These calculated values have been blurred a little, so none is exact

zinc-blende InP, S_P–V_P complex with charge +2; approximate HSE06 (remark: The guest and the vacancy have formal charges of one sign, so they may repel, and be kept together only by the definition); rate-limiting migration barrier (in all three dimensions): 2.46 eV